About these data: all values are estimated by a machine-learned model of the named method and are neither calculated nor measured. Some random noise has been added.

The separation energy per unit area (after relaxation, impurity kept on the side that minimizes the energy) for the Pb (001)-on-MnP-type NiSi (011) interface carrying nitrogen at an areal density of 8.1 nm^-2 (remark: not checked against measurements), according to surrogate r²SCAN, is 0.9 J m-2.
Surrogate HSE association energy for neutral defects (positive if bound) for Cu on Zn's site next to Si on Zn's site in wurtzite ZnO (P63mc): 2.6 eV.
Modelling manganese at an interstitial site trapped by a cluster of two Al substituted next to a vacancy in diamond-cubic Ge (Fd-3m) with surrogate HSE, one finds that the interstitial trapping energy (energy before capture minus energy after, neutral charge states throughout) is about 2.5 eV.
Q: What is the surrogate r²SCAN+rVV10 film-substrate work of separation (including relaxation, with the impurity remaining on the surface where it is more stable) for Ir (111) on ruthenium diboride-type OsB2 (210) with sulfur at an areal density of 7.5 nm^-2 between them (remark: this method has passed no lab check, and failed one on pairs that react)? A: 1.34 J m-2.
In surrogate HSE, the Eb for neutral defects (> 0 is attractive) associated with a pair made of vanadium on a lattice site and Ru on a lattice site in diamond-cubic Ge (Fd-3m) is 1.8 eV.
Using surrogate HSE, we find that the complex binding energy (neutral defects, positive means attraction) for the (Sc(i) + Zr(B)) complex in zinc-blende boron monoarsenide is about 2.3 eV.
The table lists the surrogate r²SCAN interfacial dopant segregation energy for antimony substituting for Si at the interface that Si (110) forms with HfGe2 (remark: an idealized interface) as about -1.3 eV.
Checked the surrogate HSE trapping energy (energy released when the neutral cluster binds one more neutral interstitial) for the defect in diamond-cubic Ge made by adding vanadium at an interstitial site to a cluster of four Si substituted next to a vacancy and got 3.9 eV.
Density functional theory with surrogate r²SCAN puts the bulk-to-interface segregation energy for one tin atom in place of a host Si atom where TiAl meets Si (111) (remark: an idealized interface) at -0.3 eV.
Entry for tungsten at an interstitial site held at the vacancy-dopant cluster P4V in Ge (germanium): surrogate HSE trapping energy (energy released when the neutral cluster binds one more neutral interstitial) = about 3.7 eV.
Turning to an interface holding fluorine at a coverage of 2/3 ML between Pt (111) and andalusite-type Al2SiO5 (001) (remark: not checked against measurements), the surrogate r²SCAN relaxed separation work (lower of the values for leaving the impurity on the film or on the substrate) amounts to about 1.23 J m-2.
Note that the surrogate HSE association energy (energy released on pairing, with all species neutral) for the 1NN complex of tungsten on the Te sublattice with substitutional ruthenium on the Te site in ML MoTe2 is 1.2 eV.
System: a substitutional Zn impurity at the Ce site adjacent to H at an interstitial site in fluorite CeO2; functional: surrogate HSE; binding energy (positive if they attract) (between neutral defects): about 3.9 eV.
